ML estimates (not calculations):

Compound  Symmetry  Theory  Electronic polarizability α_e [Å³ per formula unit]
calcium bichromate (CaCr2O7)  P21  ML-DFT (r2SCAN)  15.9
digallium tritelluride (Ga2Te3)  I41md  ML-hybrid DFT (HSE06)  27.2
K3AsO3S  P21/m  ML-hybrid DFT (HSE06)  13.9
BaSrSnO4 (barium strontium tin oxide)  P4/m  ML-hybrid DFT (HSE06)  12.1